Predictions of a model fitted to DFT for possibly hypothetical materials (not simulated directly)

- Ge4TeSe3 [R-3m]: ML-r²SCAN+rVV10 (remark: without LO-TO splitting) top zone-centre optical mode 205 cm⁻¹
- GaIrPr [Pnma]: ML-r2SCAN modulus of rigidity 31 GPa
- OsTh3Se2 [C2/m]: ML-r2SCAN free-carrier plasma frequency 2.0 eV
- Na2S5 [Pnma], at 300 K: ML-r2SCAN κ_lat without phonon-isotope scattering 0.8 W/m·K
- SrAu4Ge12 [Im-3], Ge and Au on each other's sites, charge: 0: ML-r2SCAN formation energy of a pair of neighbouring anti-site defects 0.8 eV
- NiAl (110)/In2O3 (110) (bixbyite type) interface: ML-r²SCAN+rVV10 with HSE06 band edges n-type Schottky barrier height -0.3 eV
- W5Bi14Se36 [C2], V_Se defect, in the growth that favours it most: ML-r²SCAN with HSE06 band edges (remark: further charges may be stable) formation energy (E_F = E_g/2) 0.7 eV
- Zr7Li2S9 [P-3m1]: ML-HSE06 predicted VBM–CBM gap 0.0 eV
- BaPd (010) (Cmcm)/Pr2O2Se (01-11) (P-3m1) interface: ML-r²SCAN+rVV10 with HSE06 band edges (remark: this method failed a lab check; 4f levels left out) n-type Schottky barrier height 0.5 eV
- CaMnAl4Au4O8 [P4/mmm]: ML-r2SCAN predicted VBM–CBM gap 0.0 eV
- Ba3NiNb2O9 [P-3m1], Ni and Nb on each other's sites, charge: 0: ML-r2SCAN formation energy of a pair of neighbouring anti-site defects 1.4 eV
- Ru3Cr deposited on a-HfSiO4: ML-r2SCAN (remark: a learned potential made the glass; this method failed a lab check) EWF 4.5 eV
- Mg6ZnIn2 [P42/mnm]: ML-r²SCAN+rVV10 bulk modulus B_0 48 GPa
- FeMg12O13 [R-3], Fe_Mg + Mg_Fe antisite pair, charge: 0: ML-r²SCAN+U formation energy of a pair of neighbouring anti-site defects 0.5 eV
- Cs2Sc5Se6 [R-3m], (0001) surface: ML-r²SCAN+rVV10 workfunction 2.4 eV
- Co4NaSi2 (101) [P4/nmm]: ML-r2SCAN γ_surf 1.4 J m-2
- ML PdSe2/Sn (101): ML-r²SCAN+rVV10 with HSE06 band edges (remark: this method failed a lab check) n-type Schottky barrier height 0.7 eV
- Ba2Sr2Mg2SnSeS6 [P1]: ML-r2SCAN high-frequency dielectric constant ε_∞ (r2SCAN) 5.1
- Cu3KS2 [C2/m]: ML-r2SCAN high-frequency dielectric constant ε_∞ (r2SCAN) 7.2
- amorphous Hf0.58Y0.38Al0.04O1.79: ML-r2SCAN (remark: a learned potential made the glass) static relative permittivity 19
- amorphous Si58Mg33Al9 oxide: ML-HSE06 (remark: a learned potential made the glass) predicted E_g (with band tails) 5.5 eV
- B6TeS12 [P6], temperature: 300: ML-r2SCAN mean κ_lat at 300 K with no phonon–isotope scattering (r2SCAN phonon BTE) 7 W/m·K
- GaInMn2O6 [R3]: ML-r²SCAN+U hole effective mass 1.2 m0
- SnNi4Al2Ta [P63/mmc]: ML-r2SCAN predicted VBM–CBM gap 0.0 eV